the β-(Al$_x$Ga$_{1-x}$)$_2$O$_3$ (x = 0.25)/β-AlIn$_x$Ga$_{1-x}$O$_3$ (x = 0.5) heterojunction, (010) orientation, at the in-plane lattice constant of β-Al$_{0.25}$In$_{0.5}$Ga$_{1.25}$O$_3$ was studied in an ML model of a dielectric-dependent hybrid + spin-orbit coupling (remark: this method failed a lab check), where its band offset VBM(β-Al$_{0.5}$Ga$_{1.5}$O$_3$) − VBM(β-AlIn$_{0.5}$Ga$_{0.5}$O$_3$) equals 0.19 eV.
Within an ML model of a dielectric-dependent hybrid + spin-orbit coupling, the AgSbO$_3$/KNbO$_3$ heterojunction, (001) orientation, at the in-plane lattice constant of La$_{0.5}$Y$_{0.5}$ScO$_3$ (remark: this method failed a lab check) is found to have a band offset VBM(AgSbO$_3$) − VBM(KNbO$_3$) of 0.53 eV.
the PbZr$_x$Ti$_{1-x}$O$_3$ (x = 0.25)/Ba$_{0.5}$Ca$_{0.5}$Hf$_{0.75}$Ti$_{0.25}$O$_3$ heterojunction, (001) orientation, at the in-plane lattice constant of AgNbO$_3$ was studied in an ML model of a dielectric-dependent hybrid + spin-orbit coupling (remark: this method failed a lab check), where its band offset VBM(PbZr$_{0.25}$Ti$_{0.75}$O$_3$) − VBM(Ba$_{0.5}$Ca$_{0.5}$Hf$_{0.75}$Ti$_{0.25}$O$_3$) equals 1.35 eV.
the PbZrO$_3$/KNbO$_3$ heterojunction, (001) orientation, at the in-plane lattice constant of PrScO$_3$ was studied in an ML model of a dielectric-dependent hybrid + spin-orbit coupling (remark: this method failed a lab check), where its band offset VBM(PbZrO$_3$) − VBM(KNbO$_3$) equals 0.71 eV.